Zr0.37Al0.22Ti0.21La0.2O1.79 glass
functional: ML-r2SCAN meta-GGA
remark: a learned potential made the glass
static k value: 21.1

Hf0.48Zn0.4Ti0.09Zr0.03O1.6 glass
functional: ML-r2SCAN meta-GGA
remark: a learned potential made the glass
static k value: 18.7

Ta0.61Hf0.27Zr0.12O2.3 glass
functional: ML-r2SCAN meta-GGA
remark: a learned potential made the glass
static k value: 19.0

amorphous Si61Co39 oxide
functional: ML-r2SCAN meta-GGA
remark: a learned potential made the glass
static k value: 5.78

Ge0.88W0.12O2.12 glass
functional: ML-r2SCAN meta-GGA
remark: a learned potential made the glass
static k value: 6.04

amorphous Si94Ca6 oxynitride with 48% N
functional: ML-r2SCAN meta-GGA
remark: a learned potential made the glass
static k value: 6.69

Hf0.56Al0.29Ti0.15O1.86 glass
functional: ML-r2SCAN meta-GGA
remark: a learned potential made the glass
static k value: 17.3

amorphous Sb82Si18 oxide
functional: ML-r2SCAN meta-GGA
remark: a learned potential made the glass
static k value: 12.9

amorphous Zr43K25Nb20Hf12 oxide
functional: ML-r2SCAN meta-GGA
remark: a learned potential made the glass
static k value: 17.6

amorphous Sr82Cu10Ti8 oxide
functional: ML-r2SCAN meta-GGA
remark: a learned potential made the glass
static k value: 14.0

As0.48Se0.35Nb0.17 glass
functional: ML-r2SCAN meta-GGA
remark: a learned potential made the glass
static k value: 15.8

SnInZnOx glass (Sn:In:Zn = 42:39:19)
functional: ML-r2SCAN meta-GGA
remark: a learned potential made the glass
static k value: 15.4

In0.52Te0.21Ga0.19K0.08O1.53 glass
functional: ML-r2SCAN meta-GGA
remark: a learned potential made the glass
static k value: 14.6

amorphous Si41Al31Ti28 oxynitride with 49% N
functional: ML-r2SCAN meta-GGA
remark: a learned potential made the glass
static k value: 12.3

In0.73Zn0.19Hf0.08O1.45 glass
functional: ML-r2SCAN meta-GGA
remark: a learned potential made the glass
static k value: 16.4

Si0.74Sc0.26O1.87 glass
functional: ML-r2SCAN meta-GGA
remark: a learned potential made the glass
static k value: 6.16